# Estimates from a network trained on simulations

ML-r²SCAN predicts that Ta6Co16Si7 (Fm-3m) (remark: without LO-TO splitting) has a highest phonon wavenumber at q = 0 (without LO–TO splitting) of 492 cm-1.

ML-r²SCAN gives the ruthenium selenide Ru₃Se₈ (R-3) an estimated Eg of 0.00 eV.

ML-r2SCAN+rVV10 with HSE06 band edges predicts that a film of trigonal HfS₂(0001) on cubic NaCl(100), lattice match 2 has a valence band offset (HfS₂ relative to NaCl) of 0.80 eV.

ML-r2SCAN+rVV10 predicts that orthorhombic ZrGe₂(010) covered by cubic ZnSe(100) (remark: this method failed a lab check) has a work of separation (WoS) of 1.81 J m⁻².

ML-r²SCAN gives Pt alloyed with Bi (T = 750 K) a Gibbs energy of GB segregation of -0.68 eV.

ML-HSE predicts that a-Si-Y-Sc-O-N (cation ratio Si:Y:Sc = 72:18:10, N/(N+O) = 0.05) (remark: a learned potential made the glass) has an estimated bandgap energy with band tails included of 5.22 eV.

ML-r²SCAN predicts that Be₃Pt deposited on amorphous HfSiO₄, with 7 O/nm² at the interface (remark: a learned potential made the glass) has a rigid work of separation of 2.60 J m⁻².

an ML model of a dielectric-dependent hybrid + SOC predicts that β-Al0.75In0.5Ga0.75O3/β-Al1.5In0.5O3 on β-Al0.75In0.5Ga0.75O3(010) (remark: this method failed a lab check) has a valence band offset (β-Al₀.₇₅In₀.₅Ga₀.₇₅O₃ relative to β-Al₁.₅In₀.₅O₃) of 0.25 eV.